Output of a DFT surrogate for materials that may not exist (not first-principles results):

- Te0.53Ge0.47O2 glass: ML-DFT-r2SCAN (remark: a learned potential made the glass) ε(0) 13.2